* non-crystalline Ge$_{13.5}$Ta$_{12.8}$Sr$_{7.4}$O$_{66.3}$: ML-r²SCAN (remark: a learned potential made the glass) low-frequency dielectric constant 12.1
* non-crystalline Hf$_{19.4}$P$_{11.9}$O$_{68.7}$: ML-r²SCAN (remark: a learned potential made the glass) low-frequency dielectric constant 10.7